Surrogate-model predictions

ML-r2SCAN run on Al2O3, Cl on O moving with a neighbouring V_O [-1], corundum finished: migration barrier = 5.32 eV
ML-HSE06 run on 3C-SiC (space group F-43m), As_C-Cl_C complex finished: charge-conserving binding energy for As_C(+1) + Cl_C(+1) + e⁻ → As_C–Cl_C(+1) = -0.19 eV
ML-predicted HSE06 run on monoclinic HfO2, substitutional Fe on the Hf site and the Ti-on-Hf substitution on neighbouring sites finished: association energy for Fe_Hf(0) + Ti_Hf(0) → Fe_Hf–Ti_Hf(0) = 0.11 eV